Machine-learning estimates, not calculations

We ran ML-r2SCAN on diffusion of the Cl_O-V_O complex in corundum alumina [R-3c, No. 167] (1- charge state) and found that its migration barrier is 5.28 eV.
When diffusion of the Cd_C-V_C complex in 4H-silicon carbide [P6₃mc, No. 186] (2+ charge state) is calculated with estimated HSE06, the migration barrier is 4.73 eV.
We ran surrogate r2SCAN on diffusion of the La_Ga-V_Ga complex in gallium phosphide (3- charge state) and found that its migration barrier is 2.5 eV.
We ran estimated HSE06 on vanadium hopping between interstitial positions in α-quartz germanium dioxide [P3₁21, No. 152] (5+ charge state) and found that its migration barrier is 1.2 eV.